Surrogate-model predictions

Formula, Space group, System, Theory, Remark, Result
α-quartz SiO2, P3221, Sc on Si's site next to Sc on Si's site, surrogate HSE06 hybrid DFT, -, "E_b (Sc_Si^{×} + Sc_Si^{×} -> (Sc_Si-Sc_Si)^{×}, energy cost of separating the pair) 0.97 eV"
baddeleyite (zirconium dioxide), -, defect pair of magnesium incorporated on the zirconium sublattice and antimony incorporated on the zirconium sublattice, ML-HSE06 hybrid DFT, -, "E_b (Mg_Zr^{×} + Sb_Zr^{•} -> (Mg_Zr-Sb_Zr)^{•}, energy cost of separating the pair) 0.3 eV"
ZnO (zinc oxide), -, defect pair of a fluorine interstitial and a potassium interstitial, surrogate HSE06 hybrid DFT, shallow levels aren't counted, ε(1+/0) − E_v 0.17 eV
monoclinic hafnia, -, defect pair of a hafnium vacancy defect and the oxygen self-interstitial, estimated HSE06 hybrid DFT, -, "E_b (Vac_Hf′′′′ + O_i′′ -> (Vac_Hf-O_i)′′′′′′, energy cost of separating the pair) -0.61 eV"
β-silicon nitride, #176, defect pair of gallium incorporated on the silicon sublattice and a manganese interstitial, ML-predicted HSE06 hybrid DFT, shallow levels aren't counted, E_c − ε(1+/0) 3.35 eV
zircon-type hafnium silicate, -, defect pair of aluminum incorporated on the hafnium sublattice and sodium incorporated on the silicon sublattice, estimated HSE06 hybrid DFT, -, "E_b (E_F at the VBM, energy cost of separating the pair) 1.17 eV"
InGaAs2, P-4m2, "Ru migration by the interstitial mechanism, ordered zinc-blende, charge +3", surrogate r2SCAN meta-GGA, -, migration barrier 1.07 eV
wurtzite AlN, P63mc, interstitial Ni next to interstitial Ni, ML-predicted HSE06 hybrid DFT, shallow levels aren't counted, E_c − ε(2+/1+) 3.62 eV
3C-silicon carbide, #216, "migration of the nickel interstitial, +1 charge state", ML-estimated r2SCAN meta-GGA, -, migration barrier 1.85 eV
sapphire (aluminum oxide), -, defect pair of hafnium incorporated on the aluminum sublattice and an iron interstitial, surrogate HSE06 hybrid DFT, -, "E_b (E_F at the VBM, energy cost of separating the pair) -1.27 eV"
GaN (gallium nitride), -, defect pair of iron incorporated on the gallium sublattice and yttrium incorporated on the gallium sublattice, estimated HSE06 hybrid DFT, -, "E_b (Fe_Ga^{×} + Y_Ga^{×} -> (Fe_Ga-Y_Ga)^{×}, energy cost of separating the pair) 0.07 eV"
β-gallium(III) oxide, #12, defect pair of iron incorporated on the gallium sublattice and hafnium incorporated on the gallium sublattice, estimated HSE06 hybrid DFT, -, "E_b (Fermi level at the host's own trapped hole's level, energy cost of separating the pair) -0.34 eV"
Si (silicon), -, defect pair of a substitutional palladium impurity and a nickel interstitial, surrogate HSE06 hybrid DFT, -, "E_b (Pd_Si^{•} + Ni_i^{×} -> (Pd_Si-Ni_i)^{•}, energy cost of separating the pair) 0.41 eV"
cuprite copper(I) oxide, #224, "migration of the fluorine interstitial, +1 charge state", ML-estimated r2SCAN meta-GGA, -, migration barrier 0.85 eV
SnO2, P42/mnm, "N migration by the interstitial mechanism, rutile, charge -3", ML-estimated r2SCAN meta-GGA, -, migration barrier 1.45 eV
ordered zincblende Si0.5Ge0.5, #216, "migration of the bismuth interstitial, neutral", surrogate HSE06 hybrid DFT, -, migration barrier 1.52 eV